Estimates, from a fitted model

Columns: ML-estimated tensile modulus [GPa]; ML-estimated melting temperature T_m [kelvin]; ML-estimated polycrystalline bulk modulus [GPa]
Y-Fe-Au compound YFeAu4: 110 1369 134
Tm-Tb compound Tm0.85Tb0.15: 69 1629 43.4
K3SH: 29 906 19.8
Ge7Mn6Ni16: 140 1304 146
K11ZnSn2P7 (potassium zinc tin phosphide): 30 991 22.5
Pd4O: 120 1310 170
Cu-Ni compound Cu0.64Ni0.36: 160 1293 156
Hf3MnC: 210 2169 155
Ta2SeB: 240 2433 184
Ti1.92In0.08CS: 270 2487 180
orthorhombic Ce2Br6O19 (No. 62): 41 588 30.0
Al(RuB)2: 310 1920 218
Fe2Ni2O5 (iron nickel oxide): 190 1769 183
Ti-Ga compound Ti0.93Ga0.07: 120 1628 107
CoSi3 (cobalt silicide): 210 1274 139
Si3Co5: 260 1584 208
HfNbTaCuZrC5: 350 2514 238
GdB2: 290 2340 148
CuBSeO: 73 1019 61
Ta0.95Ca0.05C0.99 (tantalum calcium carbide): 500 3836 330
Ti-In compound Ti0.99In0.01: 120 1855 105
Nb-V-Zn compound NbVZn: 180 1575 158
Ca0.01Y0.99CrO3 (calcium yttrium chromium oxide): 260 2685 201
hexagonal Al-Cd-Fe-Ta compound Al0.4365Cd0.0135Fe0.22Ta0.33 (No. 194): 260 1834 186
Na-Sn compound NaSn4: 30 550 35.0
La2MgSi2 (lanthanum magnesium silicide): 110 1683 65
Hf0.686Ta0.294Nb0.98Co0.04C2: 470 3365 283
Ti0.35W0.65C (titanium tungsten carbide): 512 3021 360
cubic Hf4TiSiN4 (No. 225): 340 2834 227
O0.9975N0.0025: 12 181 4.53
Sr3RhN3: 90 1412 69
cubic Hf4TbInN4 (hafnium terbium indium nitride) (No. 225): 250 2563 185